Approximate values: calculated results with some random noise added.

With approximate r²SCAN (Ansatz, on VASP's structure), the segregation energy with respect to a bulk site for a substitutional phosphorus dopant at the a-Ti$_{0.50}$(Si,Ge)0.50-on-Si$_{0.5}$Ge$_{0.5}$ contact (wide sample 10, atomic layer 3, Si site 1, neighbouring atoms: 1 Ge and 3 Si) is about -0.69 eV.
Based on approximate DFT-HSE06, the (0/+1) CTL above the VBM for the (La$_{\mathrm{Hf}}$ + Al$_{\mathrm{Hf}}$) complex in polar orthorhombic hafnium(IV) oxide (No. 29) (remark: the host may rearrange around Al_Hf–La_Hf(+1); the host may rearrange around Al_Hf–La_Hf(0)) is estimated at 0.31 eV.
Property: W$_{sep}$ (unrelaxed); system: a film of Sb$_{3}$Be on a-ZrO$_{2}$ (remark: a learned potential made the glass); approximate DFT-r2SCAN value: about 1.28 J/m².
The table lists the approximate DFT-r2SCAN relative energy E$_{rel}$ on an interior Ge lattice site (main interface site taken as zero) for Ga_Ge or Ga_Si at the Ge/Si$_{0.25}$Ge$_{0.75}$(001) heterointerface (1.59×10¹⁴ per cm²) (remark: the alloy is an ordered stand-in) as -0.1 eV.
For the E$_{seg}$ per defect for a Σ13(134) GB in Ir with C_i (site 3) + F_Ir (roomy site) + N_Ir (tight site), the approximate r²SCAN (Ansatz, on a learned potential's structure, grain ang: 13, mesh ang: 32, relaxed ang: 9) value is about -1.29 eV.
In this work, the migration barrier in all three dimensions for Re migration by the vacancy mechanism in Co (P63/mmc, hcp, on Co's site, paired with a vacancy of Co) at the approximate DFT-r2SCAN level is about 0.9 eV.
Method: approximate DFT-HSE06; property: (-3/-2) CTL below the CBM; structure: the (V$_{\mathrm{Ga}}$ + Mg$_{\mathrm{Ga}}$) complex in wurtzite gallium mononitride (No. 186) (remark: Mg_Ga–v_Ga can rearrange into a lower defect); value: about 1.05 eV.
For the (V$_{\mathrm{O}}$ + Si$_{\mathrm{Ga}}$) complex in monoclinic gallium sesquioxide, the approximate DFT-HSE06 E$_{b}$ (> 0 is attractive) for (Si$_{\mathrm{Ga}}$–V$_{\mathrm{O}}$)$^{+1}$ from Si$_{\mathrm{Ga}}^{+1}$ + V$_{\mathrm{O}}^{0}$ is about -0.67 eV.
For the strongest segregation energy for Co dissolved in Ti at 500 K, the approximate DFT-r2SCAN value is -0.89 eV.
For the Mn-for-Ga or Mn-for-In substitution at the heterointerface of In$_{0.5}$Ga$_{0.5}$P on (001)-oriented GaAs (1.56×10¹⁴ per cm²), the partitioning energy (bulk In$_{0.5}$Ga$_{0.5}$P minus bulk GaAs) at the approximate DFT-r2SCAN level of theory is -0.16 eV.
With approximate r²SCAN+rVV10 with HSE06 band edges, the conduction band offset ΔE$_{c}$ (positive if lower in BaZnOS) for a C2/c ZrMo$_{2}$O$_{8}$(20$\bar{1}$)/Cmcm BaZnOS(001) stack is about -2.6 eV.
What does approximate DFT-r2SCAN give for the shift of the VBO and CBO (AlAs − GaAs) of the In-for-Al or In-for-Ga substitution at the heterointerface of AlAs on (001)-oriented GaAs (0.78×10¹⁴ per cm²)? about 0.01 eV.
